# Output of a DFT surrogate (not first-principles results)

We ran ML-r2SCAN, from the Fermi surface on Pt3Y4 in R-3 and found that its average unscreened plasma frequency is 1.99 eV.

We ran ML-r2SCAN on Ag5LaCa4 in P4/mmm and found that its intraband plasma frequency is 4.80 eV.

We ran ML-r2SCAN on BiPd2Mg8 in C2/m and found that its intraband plasma frequency is 4.65 eV.

We ran ML-r2SCAN, from the Fermi surface on Mo3C2 in R-3m and found that its average unscreened plasma frequency is 5.96 eV.

We ran ML-r2SCAN+rVV10 on CuGeTe2 in P2/m and found that its intraband plasma frequency is 3.67 eV.

We ran ML-r2SCAN on Ti4CoS8 in C2/m and found that its intraband plasma frequency is 1.98 eV.

When SnInAgZr in Pmmm is calculated with ML-r2SCAN, the intraband plasma frequency is 5.12 eV.

We ran ML-r2SCAN on Zr4AuS8 in F-43m and found that its ħω_p (r²SCAN) is 2.23 eV.

When In3Cr4La2C3 in C2/c is calculated with ML-r2SCAN, the intraband plasma frequency is 1.38 eV.

We ran ML-r2SCAN on MnAlB2 in Amm2 and found that its intraband plasma frequency is 2.81 eV.

We ran ML-r2SCAN on V3Mn3C4 in C2/m and found that its intraband plasma frequency is 2.43 eV.

We ran ML-r2SCAN on Cu5Ca in R32 and found that its intraband plasma frequency is 5.36 eV.

When MoMn4Ta5 in P4/mmm is calculated with ML-r2SCAN, the intraband plasma frequency is 4.40 eV.

We ran ML-r2SCAN on o-RuZrP and found that its intraband plasma frequency is 2.84 eV.

We ran ML-r2SCAN on InY9Sr3B4As3 in Pmma and found that its intraband plasma frequency is 1.58 eV.

We ran ML-r2SCAN on Zr6AlSc2 in C2/m and found that its intraband plasma frequency is 2.36 eV.

When MnIn4Pd5 in P4/mmm is calculated with ML-r2SCAN, the intraband plasma frequency is 6.42 eV.

When Rh3Zr2Ca in P4/mmm is calculated with ML-r2SCAN, the intraband plasma frequency is 4.12 eV.

When TiVB in Cmcm is calculated with ML-r2SCAN, the intraband plasma frequency is 3.96 eV.

We ran ML-r2SCAN on RhPdSnAg in Pmmn and found that its intraband plasma frequency is 5.14 eV.

When Ga16Ti3Yb3 in Pnma is calculated with ML-r2SCAN, the intraband plasma frequency is 2.22 eV.

We ran ML-r2SCAN on PtPbSe in Pca2_1 and found that its ħω_p (r²SCAN) is 0.78 eV.

When ZnCoMn2 in P4mm is calculated with ML-r2SCAN, the intraband plasma frequency is 3.51 eV.

We ran ML-r2SCAN on ScMg2Ga2 in R-3m and found that its intraband plasma frequency is 4.68 eV.

We ran ML-r2SCAN on V7Ni in Fm-3m and found that its intraband plasma frequency is 4.73 eV.

We ran ML-r2SCAN on Ru8Ti6Sb3 in P3m1 and found that its intraband plasma frequency is 1.60 eV.

When Ni6Y3Ge2 in Im-3m is calculated with ML-r2SCAN, the intraband plasma frequency is 1.82 eV.

We ran ML-r2SCAN on InGaSn5 in P4/mmm and found that its intraband plasma frequency is 7.94 eV.

When Ga7Au3La in R-3c is calculated with ML-r2SCAN, the intraband plasma frequency is 3.73 eV.

We ran ML-r2SCAN on Ta8Tc2H4Pd8Pb in I-42m and found that its intraband plasma frequency is 2.47 eV.

We ran ML-r2SCAN+rVV10, from the Fermi surface on PtTa2Te6 in C2/m and found that its average unscreened plasma frequency is 1.99 eV.

We ran ML-r2SCAN on Fe2Y5B6 in R-3m and found that its intraband plasma frequency is 1.70 eV.